props['SrAsNO₂']['ML-estimated refractive index'] = '1.93'